Please note that all values here are machine-learned estimates of the indicated method's results, not actual calculations or measurements. Some random noise has been added.

The value we adopt for the estimated hybrid DFT (HSE06) association energy for neutral pair from neutral constituents (isolated defects minus complex) of the C–Al complex (C_i–Al_Ge) in diamond-cubic Ge (Fd-3m) is 1.54 eV.
System: a chlorine substitutional on tellurium adjacent to a chlorine substitutional on tellurium in CdTe; functional: estimated hybrid DFT (HSE06); complex binding energy (neutral defects, isolated defects minus complex): 0.0 eV.
We report the estimated DFT (r2SCAN) separation energy per unit area (after relaxation, impurity kept on the side that minimizes the energy) for Tl(0001) on TaSi₂(101̄1) (C40 structure) with Cr at 13.5 atoms per nm² between them (remark: not checked against measurements) as 1.75 J m⁻².
Estimated hybrid DFT (HSE06) binding energy E$_{b}$ for neutral pair from neutral constituents (> 0 is attractive) for Ta on Ge's site next to interstitial Li in zinc-blende SiGe (F-43m, an ordered alloy): 0.6 eV.
Going by estimated hybrid DFT (HSE06), the overall binding energy for the vacancy-dopant cluster CBiV in Ge (germanium) (remark: all defects neutral) should be 1.7 eV.
Result for interstitial Au next to interstitial Cu in zinc-blende SiGe (F-43m, an ordered alloy), estimated hybrid DFT (HSE06) level, binding energy of the complex for neutral pair from neutral constituents (isolated defects minus complex): 1.4 eV.
If you need the complex binding energy (positive = bound) for neutral defects for Ni on Ce's site next to interstitial Ru in ceria (CeO2) (Fm-3m), estimated hybrid DFT (HSE06) gives about 3.06 eV.
Q: What is the estimated DFT (r2SCAN) film-substrate work of separation (including relaxation, with the impurity remaining on the surface where it is more stable) for the Ni(001)/RuO₂(110) (rutile structure) interface after the addition of 8.9e14 atoms/cm² of C (remark: not checked against measurements)? A: 1.4 J m⁻².
With the estimated DFT (r2SCAN) functional, the solute segregation energy (energy with the dopant at its preferred interface site less that with it in the semiconductor) for Au at an interstitial site at the junction of Pb and Si(111) (remark: an idealized interface) works out to -2.64 eV.
Estimated hybrid DFT (HSE06) predicts the pair binding energy (neutral pair from neutral constituents, positive means attraction) for P on O's site next to interstitial Mn in monoclinic ZrO2 (P21/c) to be 2.9 eV.
For La(001) on GaN(112̄0) (wurtzite structure) with C at a dose of 7.9e14 cm^-2 where the two meet (remark: this method failed its lab check), the separation energy per unit area (after relaxation, impurity kept on the side that minimizes the energy) expected from estimated r2SCAN+rVV10 is 1.5 J m⁻².
Estimated DFT (r2SCAN) | one H atom in an interstitial position where a-Sc₀.₆La₀.₄O₁.₅ meets Si(100) (remark: an idealized interface; a learned potential made the glass) | segregation energy per dopant atom | -1.5 eV
Entry for Hf at an interstitial site at an interface site in the PtSi (MnP type)/Ge(111) stack (remark: an idealized interface): estimated DFT (r2SCAN) interfacial dopant segregation energy = about -3.5 eV.
We consider the C_i defect located at the Si(100)/a-Al₂Hf₂O₇ boundary (remark: an idealized interface; a learned potential made the glass), for which the estimated DFT (r2SCAN) interface segregation energy (referenced to the dopant inside the semiconductor, negative if the best interface site attracts it) is about -0.57 eV.
For the bulk-to-interface segregation energy of the a-HfO₂/Si(100) interface with an interstitial Hf atom (remark: an idealized interface; a learned potential made the glass), estimated DFT (r2SCAN) yields -2.2 eV.
Next is Na on Si's site next to interstitial Au in 4H-SiC (P63mc), where estimated hybrid DFT (HSE06) puts the pair binding energy (neutral pair from neutral constituents, positive = bound) at 3.9 eV.
At the estimated hybrid DFT (HSE06) level, the trap binding energy (last interstitial only, all species neutral, positive if trapped) for the Cr_i defect trapped by the Al3V complex in diamond-cubic germanium (Fd-3m, No. 227) is 2.7 eV.
Applied to the NiAl(110)/Ti₂N(110) (anti-rutile structure) junction incorporating H at 9.5 atoms per nm² (remark: this method has passed no lab check, and failed one on pairs that react), estimated r2SCAN+rVV10 gives the work of adhesion (energy per area to part the interface into relaxed surfaces, leaving the impurity where the energy is lower) as 1.82 J m⁻².
